Surrogate-model predictions

## B1 LiH(100)/orthorhombic SrZrO3(001)
surrogate r2SCAN+rVV10 results
work of separation: 0.71 J/m²

## Pm-3m TiTc(111) on P63/mmc BN(0001)
surrogate r2SCAN+rVV10 results
remark: this method failed a lab check: work of separation
work of separation: 0.85 J/m²

## Pm-3m CsHgF3(100) on P63mc BeO(11-20)
surrogate r2SCAN+rVV10 results
work of separation: 1.49 J/m²

## tetragonal TaMoN(001)/cubic SrTiO3(100)
surrogate r2SCAN+rVV10 results
remark: this method failed a lab check: work of separation
work of separation: 1.63 J/m²